Approximate values: calculated results with some random noise added.

[approximate r2SCAN+rVV10 with HSE06 band edges] The electron barrier from the lower sheet into the upper for monolayer BiTeBr stacked on monolayer BiOBr is about -0.15 eV.
The electron barrier from the lower sheet into the upper for monolayer MoTeS stacked on monolayer WSe2, according to approximate r2SCAN+rVV10 with HSE06 band edges, is about -1.22 eV.
This section concerns In2Se3-tet on MgPSe3, whose electron barrier from the lower sheet into the upper in approximate r2SCAN+rVV10 with HSE06 band edges is about -0.19 eV.
Note on monolayer PtTeS stacked on monolayer WTeSe (remark: unreliable, as it has next to no gap): electron barrier from the lower sheet into the upper with approximate r2SCAN+rVV10 with HSE06 band edges is -0.87 eV.
For monolayer BiOBr stacked on monolayer MoTe2, approximate r2SCAN+rVV10 with HSE06 band edges gives the electron barrier from the lower sheet into the upper as -0.53 eV.
For the electron barrier from the lower sheet into the upper for monolayer AlOCl stacked on monolayer SnO, the approximate r2SCAN+rVV10 with HSE06 band edges value is about 1.24 eV.
With approximate r2SCAN+rVV10 with HSE06 band edges, the electron barrier from the lower sheet into the upper for monolayer MoSTe stacked on monolayer WTeSe is 1.0 eV.
For monolayer MoTeSe stacked on monolayer MoTe2, the approximate r2SCAN+rVV10 with HSE06 band edges electron barrier from the lower sheet into the upper is about -0.18 eV.
At the approximate r2SCAN+rVV10 with HSE06 band edges level, the electron barrier from the lower sheet into the upper for monolayer SnS2 stacked on monolayer PbI2 is -0.4 eV.
